ML-r²SCAN gives La3Ir2RhHf3 (#189) an absorption of a small sphere in water (700 to 1350 nm) of 5.2 μm²/μm³. ML-r²SCAN gives In(CN2)F (#65) (at T = 300 K) an isochoric heat capacity of 2.2 MJ/(m³ K). ML-r2SCAN+rVV10 gives tetragonal CdZnTe2 (100) [zincblende (110)] on rhombohedral RbNdS2 (10-14) an interface dipole of 1.3 eV. ML-r²SCAN predicts that Ca3Al3Cu3Ag2Au3 (#38) has a reflectance (550 nm) of 61 %. ML-r²SCAN gives BaLa4Rh2 (#46) a states at Fermi level of 1.0 per eV per atom. ML-r²SCAN gives PdTe8Ga2 (#71) an elastic constant (C33) of 54 GPa. ML-r2SCAN+rVV10 gives BiCrIrO6 (#150) a lead of parallel spins over the best other order of -41 meV per magnetic atom. ML-r2SCAN+rVV10 gives Cs2BiCl5 (I4mm) a volume of 35 Å³ per atom. ML-r2SCAN+rVV10 gives Zn2P2S7 (C2) a Debye temperature of the mean phonon frequency of 508 K. ML-r²SCAN gives IrPd2CuCo2 (P-3m1) a resistivity times mean free path of 9 ×10⁻¹⁶ Ω m². ML-r²SCAN gives Mg4Pt5Ga (#123) a reflectance (450 nm) of 56 %. ML-r2SCAN+rVV10 predicts that Si10H12CuN2O8S2 (P21/c) has an estimated least direct gap slope with log volume of 0.1 eV.